Compound	Method	Unrelaxed work of separation [J/m²]
NiSi$_{2}$(110)/ML GaS	ML-r²SCAN+rVV10	0.31